Machine-learning estimates, not calculations

1. cubic Sc2O3 (Ia-3), Ge on Sc's site next to interstitial Co: estimated hybrid DFT (HSE06) binding energy (positive if they attract) (between neutral defects) 2.42 eV
2. baddeleyite-type HfO<sub>2</sub>, K–C defect pair (K<sub>Hf</sub>–C<sub>O</sub>): surrogate hybrid DFT (HSE06) binding energy (positive if they attract) (C_O(+6) + K_Hf(-3) → C_O–K_Hf(+3)) 4.85 eV
3. alpha-quartz SiO<sub>2</sub> (P3<sub>2</sub>21), Te–B defect pair (Te<sub>O</sub>–B<sub>Si</sub>): estimated hybrid DFT (HSE06) binding energy (positive if they attract) (Fermi level at the valence band's top) 4.02 eV
4. InP, W–As defect pair (W<sub>In</sub>–As<sub>In</sub>): ML-estimated hybrid DFT (HSE06) binding energy (positive if they attract) (As_In(0) + W_In(+1) → As_In–W_In(+1)) 0.41 eV
5. 4H-SiC, Ba–B defect pair (Ba<sub>C</sub>–B<sub>Si</sub>): ML-hybrid DFT (HSE06) binding energy (positive if they attract) (B_Si(-1) + Ba_C(+2) → B_Si–Ba_C(+1)) 3.12 eV
6. GaAs, Na–Ti defect pair (Na<sub>i</sub>–Ti<sub>Ga</sub>): surrogate hybrid DFT (HSE06) binding energy (positive if they attract) (Ti_Ga(+1) + Na_i(+1) → Ti_Ga–Na_i(+2)) -0.26 eV
7. beta-Si<sub>3</sub>N<sub>4</sub>, C–C defect pair (C<sub>i</sub>–C<sub>Si</sub>): ML-predicted hybrid DFT (HSE06) binding energy (positive if they attract) (C_Si(0) + C_i(+1) → C_Si–C_i(+1)) 2.74 eV
8. rutile SnO<sub>2</sub>, Zn–Mg defect pair (Zn<sub>Sn</sub>–Mg<sub>Sn</sub>): estimated hybrid DFT (HSE06) binding energy (positive if they attract) (Mg_Sn(0) + Zn_Sn(0) → Mg_Sn–Zn_Sn(0)) 1.54 eV
9. Cu2O (Pn-3m), Cl on O's site next to Ge on Cu's site: ML-predicted hybrid DFT (HSE06) binding energy (positive if they attract) (between neutral defects) 1.3 eV
10. AlN, Sn–Ge defect pair (Sn<sub>Al</sub>–Ge<sub>Al</sub>): ML-hybrid DFT (HSE06) binding energy (positive if they attract) (Ge_Al(-1) + Sn_Al(-1) → Ge_Al–Sn_Al(-2)) 0.37 eV
11. wurtzite GaN (P63mc), Ag on Ga's site next to P on N's site: ML-predicted hybrid DFT (HSE06) binding energy (positive if they attract) (Ag_Ga(+1) + P_N(+1) → Ag_Ga–P_N(+2)) 1.91 eV
12. α-Al<sub>2</sub>O<sub>3</sub>, Re–N defect pair (Re<sub>Al</sub>–N<sub>O</sub>): ML-predicted hybrid DFT (HSE06) binding energy (positive if they attract) (Fermi level at the valence band's top) -3.17 eV